compound & symmetry & case & functional & mode-heat-capacity-weighted average anharmonic linewidth as a percentage of frequency \\
\hline
AlCaMnGaO5 & C2 & at 300 K & ML-r²SCAN+U & 2.74 \\
Sc$_4$N$_2$S$_3$ & Pm, #6 & at 300 kelvin & ML-r²SCAN+rVV10 & 1.29 \\
Mg2In2Se5 & P-3m1 & at 300 K & ML-r²SCAN+rVV10 & 3.00 \\
Al4O4C3 & Amm2 & at 300 K & ML-DFT-r2SCAN & 0.93 \\
Sr2CaWO6 & I4/m & at 300 K & ML-DFT-r2SCAN & 5.14 \\
LiSr$_2$CuAs$_2$ & P$\bar{4}$2$_1$m, #113 & at 300 kelvin & ML-r²SCAN+rVV10 & 2.14 \\
HgAlPSe & R3m, #160 & at 300 kelvin & ML-r²SCAN+rVV10 & 3.41 \\
Ba$_6$CaZr(BO$_3$)$_6$ & R$\bar{3}$, #148 & at 300 kelvin & ML-DFT-r2SCAN & 2.99 \\
Mg2TeS & P-4m2 & at 300 K & ML-DFT-r2SCAN & 0.99 \\
BaCu$_2$O$_2$ & I4$_1$/amd, #141 & at 300 kelvin & ML-DFT-r2SCAN & 3.44 \\
MgPtO3 & R-3 & at 300 K & ML-r²SCAN+U & 0.75 \\
CsCuCl3 & C2/c & at 300 K & ML-r²SCAN+rVV10 & 6.19 \\